Learned estimates of DFT results for possibly hypothetical materials.

ML-HSE06 predicts that Na2Y3(WO3)4Br3 (space group C2/c) has a predicted bandgap of 2.23 eV.